- SeSn3Te5 (space group P31m): ML-r2SCAN+rVV10 formation energy -0.21 eV/atom
- CuHfSnTe3 (space group Pnma): ML-r2SCAN+rVV10 estimated band-gap energy 0.00 eV